# Neural-network predictions for possibly hypothetical materials

ML-r²SCAN shifted to the HSE06 gap gives ordered CaSn₀.₅Ge₀.₅S₂ [Cm] a predicted offset of the absorption onset above the band gap of 0.112 eV.